Estimated by a model fitted to DFT

Ga on P's site next to Hf on In's site in zinc-blende InP (F-43m) was studied in ML-estimated HSE06, where its complex binding energy for neutral pair from neutral constituents (> 0 is attractive) equals 1.14 eV.

Nb on C's site next to interstitial O in C (Fd-3m) was studied in ML-predicted HSE06, where its complex binding energy for Nb(C)^{+} + O(i)^{0} → (Nb(C)–O(i))^{+} (> 0 is attractive) equals 1.7 eV.

The Al–Be complex (Al(Sc)–Be(i)) in C-type Sc2O3 was studied in ML-predicted HSE06 (remark: shallow levels aren't counted), where its charge-state transition level (2+/0) referenced to the VBM equals 4.67 eV.

The Be–Ni complex (Be(i)–Ni(i)) in A-type La2O3 was studied in estimated HSE06, where its complex binding energy for neutral pair from neutral constituents (> 0 is attractive) equals 0.34 eV.

The N–O complex (N(i)–O(i)) in beta-Si3N4 (P63/m) was studied in ML-HSE06, where its complex binding energy for N(i)^{-} + O(i)^{0} → (N(i)–O(i))^{-} (> 0 is attractive) equals 2.05 eV.

Within ML-predicted HSE06, B on Zr's site next to Ga on Zr's site in monoclinic ZrO2 (P21/c) is found to have a complex binding energy for neutral pair from neutral constituents (> 0 is attractive) of 1.34 eV.

Within surrogate HSE06, Ti on Al's site next to interstitial H in θ-Al2O3 (C2/m) is found to have a complex binding energy for Ti(Al)^{0} + H(i)^{+} → (Ti(Al)–H(i))^{+} (> 0 is attractive) of 0.1 eV.

Fe on Hf's site next to Sr on Hf's site in monoclinic HfO2 (P21/c) was studied in ML-predicted HSE06, where its complex binding energy for Fermi level at the conduction band minimum (> 0 is attractive) equals -0.66 eV.

The F–Sn complex (F(N)–Sn(B)) in h-BN (P63/mmc) was studied in surrogate HSE06 (remark: shallow levels aren't counted), where its charge-state transition level (+/0) referenced to the VBM equals 3.91 eV.

Within ML-HSE06, the Ca–Y complex (Ca(Ga)–Y(Ga)) in β-Ga2O3 is found to have a complex binding energy for Ca(Ga)^{-} + Y(Ga)^{0} → (Ca(Ga)–Y(Ga))^{-} (> 0 is attractive) of 0.01 eV.

The C–Te complex (C(Ge)–Te(Ge)) in Ge was studied in surrogate HSE06, where its complex binding energy for C(Ge)^{0} + Te(Ge)^{2+} + 2 e⁻ → (C(Ge)–Te(Ge))^{0} (> 0 is attractive) equals 0.42 eV.

As on Ga's site next to Ca on Ga's site in wurtzite GaN (P63mc) was studied in ML-predicted HSE06, where its complex binding energy for As(Ga)^{0} + Ca(Ga)^{-} → (As(Ga)–Ca(Ga))^{-} (> 0 is attractive) equals 0.35 eV.

Within surrogate HSE06, the Mg–N complex (Mg(Si)–N(i)) in Si is found to have a complex binding energy for Mg(Si)^{-} + N(i)^{+} → (Mg(Si)–N(i))^{0} (> 0 is attractive) of 1.85 eV.

The C–W complex (C(O)–W(Y)) in C-type Y2O3 was studied in ML-estimated HSE06, where its complex binding energy for C(O)^{4+} + W(Y)^{2+} → (C(O)–W(Y))^{6+} (> 0 is attractive) equals -0.86 eV.

C on O's site next to interstitial Be in ZrSiO4 (I41/amd) was studied in ML-estimated HSE06 (remark: shallow levels aren't counted), where its charge-state transition level (2+/+) referenced to the VBM equals 2.35 eV.

The As–Co complex (As(In)–Co(i)) in bixbyite In2O3 was studied in surrogate HSE06, where its complex binding energy for As(In)^{0} + Co(i)^{+} → (As(In)–Co(i))^{+} (> 0 is attractive) equals 0.72 eV.

Within ML-estimated HSE06, Y on Zn's site next to Y on Zn's site in wurtzite ZnO (P63mc) is found to have a complex binding energy for Y(Zn)^{+} + Y(Zn)^{+} → (Y(Zn)–Y(Zn))^{2+} (> 0 is attractive) of -0.44 eV.

Interstitial vanadium diffusion in GeO2 (P42/mnm) (rutile, q = +4) was studied in ML-predicted HSE06, where its migration barrier equals 0.99 eV.

Within ML-HSE06, the Na–Y complex (Na(Zr)–Y(Hf)) in ordered Hf0.5Zr0.5O2 (Pc) (long-range-ordered alloy) (remark: shallow levels aren't counted) is found to have a charge-state transition level (+/0) referenced to the VBM of 0.57 eV.

Within surrogate HSE06, the Zr–Ni complex (Zr(Ga)–Ni(i)) in GaP is found to have a complex binding energy for neutral pair from neutral constituents (> 0 is attractive) of 0.35 eV.

The Be–F complex (Be(Si)–F(i)) in alpha-quartz SiO2 was studied in estimated HSE06, where its complex binding energy for Be(Si)^{-} + F(i)^{0} → (Be(Si)–F(i))^{-} (> 0 is attractive) equals 2.36 eV.

Within ML-predicted HSE06, Be migration by the interstitial mechanism in SiGe (F-43m) (ordered zinc-blende, charge 0) is found to have a migration barrier of 0.84 eV.

Within ML-predicted HSE06, the Si–Cl complex (Si(Al)–Cl(i)) in rhombohedral perovskite LaAlO3 (remark: shallow levels aren't counted) is found to have a charge-state transition level (2+/+) referenced to the VBM of 1.94 eV.

Within surrogate HSE06, the As–In complex (As(Zn)–In(Zn)) in ZnTe (remark: shallow levels aren't counted) is found to have a charge-state transition level (2+/+) referenced to the VBM of 0.79 eV.